Estimates, from a fitted model

# ML-estimated band gap energy [eV]; ML-estimated melting point [kelvins]
Mg0.2Sr0.8Tm2Se4: 2.23 1772
hexagonal Al5As0.05C3N0.95 (No. 194): 2.21 2115
CuTi1.51Fe0.49S4: 0.41 1273
ZnMg3(OBr2)2: 5.26 1110
Zr0.05Ge0.95O2: 4.83 1434
GaAs0.9Bi0.1: 0.82 1236
Cs2ScSe8: 1.60 900
Cd0.53Hg0.47Se: 0.71 1199
SrGd2CuO5: 2.27 2186
Ca0.94Al2Cd0.06O4: 6.50 1923
Si0.21O0.35Pb0.79Se0.65: 1.37 992
Ta6VSb3O25: 3.47 1636
Sr2Cu2Cd2S5: 2.28 1332
YHO2: 5.80 1644
CsGdHg0.3Zn0.7S3: 3.37 1459
Hg3SbSe4Br: 2.02 789
KErHgSe3: 2.36 1229
CsLaTe2: 2.63 1495
Ba2Si0.8Te2Ge0.2S2: 2.03 1404
K0.2Rb0.8MnP: 1.13 1230
YAgO2: 3.69 2044
orthorhombic KLa3Se5 (No. 62): 2.24 1692
KNb0.73Ta0.27O3: 3.20 1682
RbS3: 2.41 585
ZnS0.08Te0.92: 2.21 1475
Cs2AgBi(ClBr2)2 (Fm-3m): 2.40 809
Cs0.59Rb0.41SnI3: 1.40 673
ErSb(AsSe3)2: 0.97 988
Rb4In2Ga2Te9Se3: 1.40 859
Mg8SO7: 6.28 2502
AlCd2AgS4 (I-42m): 2.51 1383
CoTeH2O5: 2.93 1004